Machine-learning estimates, not calculations

[ML-estimated r2SCAN+rVV10] P63/mmc Ti(0001) deposited on P21/m ZrS3(001) (remark: this method failed a lab check: work of separation): work of separation = 3.92 J/m²